README: all listed values are machine-learned estimates of what the stated method would give and should not be cited as calculations or measurements. Some random noise has been added.

System: an interstitial Co atom and Cl on the O sublattice side by side in quartz-type GeO2; functional: estimated HSE06; defect binding energy (pair and separate parts all uncharged, positive means bound): -0.1 eV.
In the case of the Si_Zn substitutional defect and substitutional P on the O site in adjacent positions in the InGaZnO4 lattice, the pairing energy (isolated neutral defects minus neutral pair, positive if bound) from estimated HSE06 is about 1.6 eV.
For the 1NN complex of interstitial H with Bi occupying one O site in In2O3 (Ia-3), the neutral-state binding energy at the estimated HSE06 level of theory is about 0.34 eV.
If you need the association energy (energy released on pairing, with all species neutral) for Cl substituting for O and the Al_i defect on neighbouring sites in Sc2O3 (Ia-3), estimated HSE06 gives about -0.9 eV.
Within the estimated HSE06 approximation, the binding energy for a single Bi atom replacing Mo in the first coordination shell of Se on the Mo sublattice in monolayer MoTe2 (remark: all defects neutral) takes the value 0.9 eV.
Estimated HSE06 | an interstitial F atom and one Te atom in place of a host F atom side by side in fluorite CaF2 | defect binding energy (pair and separate parts all uncharged, positive means bound) | about 1.7 eV
Going by estimated HSE06, the neutral-pair binding energy for a complex of one Nb atom in an interstitial position and the Hf_i defect at nearest-neighbour separation in GaSb should be 0.8 eV.
We report the estimated HSE06 defect-pair binding energy (all species neutral, positive for attraction) for Mg on the Hf sublattice in the first coordination shell of substitutional S on the O site in monoclinic HfO2 as 1.1 eV.
Result for one Na atom adsorbed on the sheet next to B at a site normally held by W in monolayer WS2, estimated HSE06 level, complex binding energy (sum of the two neutral formation energies minus that of the neutral pair): 1.9 eV.
With exchange and correlation described by estimated HSE06, the pairing energy (isolated neutral defects minus neutral pair, positive if bound) for the Br_C substitutional defect immediately neighbouring the Cu interstitial in 3C-SiC is about -0.1 eV.
For the first-neighbour pair formed by a single Se vacancy and F at a site normally held by Se in monolayer MoSe2, the complex binding energy (sum of the two neutral formation energies minus that of the neutral pair) expected from estimated HSE06 is 1.4 eV.
The estimated HSE06 functional places the neutral binding energy (referenced to the two isolated neutral defects, positive if pairing is favoured) for a pair of adjacent defects in wurtzite AlN comprising the Sr-on-Al substitution and an extra Ag atom between lattice sites at 4.8 eV.
Estimated HSE06 defect-defect binding energy for a complex of Ni at an interstitial site and an extra H atom between lattice sites at nearest-neighbour separation in BN (P63/mmc) (remark: all defects neutral): about 2.45 eV.
System: Mn at an interstitial site and a single Te atom replacing P side by side in GaP; functional: estimated HSE06; pair binding strength (energy by which the neutral pair lies below its separate neutral constituents): 0.4 eV.
For Nb at an interstitial site and Zn occupying one N site side by side in orthorhombic Si2N2O, the estimated HSE06 pair stabilization energy (energy saved by combining two neutral defects into a neutral complex) is about 3.49 eV.
Checked the estimated HSE06 neutral-pair binding energy for the nearest-neighbour pair of H at a site normally held by O and Cd at a site normally held by La in hexagonal La2O3 and got 1.13 eV.
What does estimated HSE06 give for the pair binding energy (neutral charge states, negative if unbound) of one Cl atom in place of a host O atom and one vanadium atom in place of a host Y atom side by side in bixbyite Y2O3? 0.1 eV.
